Task: estimate the ML-r2SCAN+rVV10 result for melt-quenched amorphous Ti-Ge-Y-O (cation ratio Ti:Ge:Y = 50:32:18) (remark: a learned potential made the glass).
Answer: mass per unit volume 4.30 g cm⁻³

Q: What does an ML model of a dielectric-dependent hybrid+SOC give for β-AlGaO3/β-Al0.75In0.25GaO3, pseudomorphic on β-In0.25Ga1.75O3(−201) (remark: this method failed a lab check)?
A: The valence band offset (first layer relative to the second layer) is -0.16 eV.

Task: estimate the ML-r2SCAN with HSE06 band edges result for K on Ba's site in Ba3(BO3)As (P63/mmc) (remark: further charges may be stable).
Answer: E(0/−) - E_VBM 0.17 eV

Task: estimate the ML-r2SCAN with HSE06's shift result for amorphous W81Zr15Sc4 oxynitride with 50% N (remark: a learned potential made the glass; this method failed a lab check).
Answer: estimated optical band gap (Tauc) 2.91 eV

Q: What does ML-r²SCAN give for a (021)-oriented Ca3In2Mg surface (#65)?
A: The workfunction is 3.05 eV.

Q: What does ML-r2SCAN+rVV10 give for AlLiSi3Sn2Te6 (#23) (temperature: 300)?
A: The isotopically pure average lattice thermal conductivity at 300 K (r2SCAN, BTE) is 1.17 W/mK.

Q: What does ML-GGA-PBEsol give for a (101)-oriented Er4La3MgSc4 surface (#82)?
A: The workfunction is 3.15 eV.

Task: estimate the ML-HSE result for LaBS3 (P21/m).
Answer: optical permittivity ε_opt 5.50

Q: What does ML-r2SCAN+rVV10 give for melt-quenched amorphous Si20.5Ca13.7B6O52N7.8 (remark: a learned potential made the glass)?
A: The E_form is -2.81 eV atom⁻¹.

Q: What does ML-r²SCAN give for a (212)-oriented As4Ga3LiZn surface (#111)?
A: The E_vac − E_VBM is 4.76 eV.

Task: estimate the ML-r²SCAN result for Mg4SSe2Te (#6).
Answer: ion-clamped dielectric constant (r²SCAN) 4.36

Task: estimate the ML-r²SCAN result for O5SbV (#62).
Answer: electron effective mass m* 1.32 m_0